Calculated results with some random noise added

At the approximate HSE06 level, the N_O substitutional defect in the first coordination shell of Hf on the Al sublattice in rhombohedral LaAlO3 (R-3c) (remark: Hf_Al–N_O(+4) has rearranged away from the named sites; Hf_Al–N_O(+4) may not be converged) shows a binding energy of the pair in charge state +4 of -0.61 eV.

According to approximate HSE06, interstitial oxygen beside tantalum replacing a hafnium atom in HfZrO4 (Pc) (an ordered alloy) (remark: the host may rearrange around Ta_Hf–O_i(-4); some electrons of Ta_Hf–O_i(-4) may be the host's own; the host may rearrange around Ta_Hf–O_i(-7); Ta_Hf–O_i(-7) may not be converged; some electrons of Ta_Hf–O_i(-7) may be the host's own) has a transition level above valence band (-4/-7) of 6.04 eV.